At the ML-DFT (r2SCAN) level, GaIn2Pd4Mg (R-3m, no. 166) shows a permittivity at 633 nm (ε1) of -7.
At the ML-DFT (r2SCAN) level, Au3CuAl8LaCa3 (P-3m1, no. 164) shows a permittivity at 633 nm (ε1) of -2.
At the ML-DFT (r2SCAN) level, Fe4TaMg (F-43m, no. 216) shows a permittivity at 633 nm (ε1) of -1.
At the ML-DFT (r2SCAN) level, Sb4TiBi (C2/c, no. 15) shows a permittivity at 633 nm (ε1) of 2.
According to ML-DFT (r2SCAN), SnPt6Te2 (I4mm, no. 107) has a permittivity at 633 nm (ε1) of -2.
At the ML-DFT (r2SCAN) level, Sr2MgAu2 (P4/mbm) shows a permittivity at 633 nm (ε1) of -10.
At the ML-DFT (r2SCAN) level, AlIrAuMg (F-43m, no. 216) shows a permittivity at 633 nm (ε1) of -8.
At the ML-r2SCAN+rVV10 level, Ba7Ca17Ge7N8 (Pm) shows a permittivity at 633 nm (ε1) of 10.
At the ML-DFT (r2SCAN) level, Hf2PdTi2 (P4/mbm, no. 127) shows a permittivity at 633 nm (ε1) of -3.
At the ML-DFT (r2SCAN) level, Ir3Sr4B5 (C2/m, no. 12) shows a permittivity at 633 nm (ε1) of 5.
At the ML-DFT (r2SCAN) level, PbCuNiSc (F-43m, no. 216) shows a permittivity at 633 nm (ε1) of 1.
According to ML-DFT (r2SCAN), Mn5P4 (I4/m) has a permittivity at 633 nm (ε1) of 3.
At the ML-DFT (r2SCAN) level, Sn9Co18Fe10Ba6As3 (Pm-3m, no. 221) shows a permittivity at 633 nm (ε1) of 0.
According to ML-DFT (r2SCAN), InFeSc2C (I-4, no. 82) has a permittivity at 633 nm (ε1) of 4.
At the ML-r2SCAN+U level, Mn2ScEu3Ba2O12 (Amm2, no. 38) shows a permittivity at 633 nm (ε1) of 6.
According to ML-DFT (r2SCAN), RhFe4Zr (F-43m, no. 216) has a permittivity at 633 nm (ε1) of -5.
At the ML-DFT (r2SCAN) level, Au4Rh7Sn3Fe3Mg5 (Pmm2, no. 25) shows a permittivity at 633 nm (ε1) of -2.
According to ML-DFT (r2SCAN), AlMn4Ca (Cmcm, no. 63) has a permittivity at 633 nm (ε1) of -2.
According to ML-DFT (r2SCAN), Ag3Sc (Pnma, no. 62) has a permittivity at 633 nm (ε1) of -5.
At the ML-DFT (r2SCAN) level, GaAl4Ir (C2/c, no. 15) shows a permittivity at 633 nm (ε1) of 6.
According to ML-DFT (r2SCAN), Ag3PtZr (Cmcm, no. 63) has a permittivity at 633 nm (ε1) of 3.
According to ML-DFT (r2SCAN), Co4Mn3Mg12Hf9 (C2/m, no. 12) has a permittivity at 633 nm (ε1) of -4.
At the ML-DFT (r2SCAN) level, Sr6Hf2Ti10Cu3Pt3N13 (P4/mmm) shows a permittivity at 633 nm (ε1) of 2.
According to ML-DFT (r2SCAN), BaAlNi4 (F-43m) has a permittivity at 633 nm (ε1) of -7.
At the ML-DFT (r2SCAN) level, Sr6Y4Sn15Sb5Ir20 (P-4m2, no. 115) shows a permittivity at 633 nm (ε1) of 3.
According to ML-DFT (r2SCAN), Cu3Ca4 (P6/mmm, no. 191) has a permittivity at 633 nm (ε1) of -10.
According to ML-DFT (r2SCAN), La20Co3Si3Ni4Pt6 (P-31c) has a permittivity at 633 nm (ε1) of -2.
According to ML-DFT (r2SCAN), Hf4BiP (I4mm) has a permittivity at 633 nm (ε1) of 2.
At the ML-DFT (r2SCAN) level, Mg2ZrNbN4 (P2/m) shows a permittivity at 633 nm (ε1) of 5.
At the ML-DFT (r2SCAN) level, InPd8Y3 (R3m, no. 160) shows a permittivity at 633 nm (ε1) of 0.
According to ML-DFT (r2SCAN), LaGa2Zn2 (I4/mmm) has a permittivity at 633 nm (ε1) of 0.
At the ML-DFT (r2SCAN) level, PdScMg (P6_3/mmc, no. 194) shows a permittivity at 633 nm (ε1) of -7.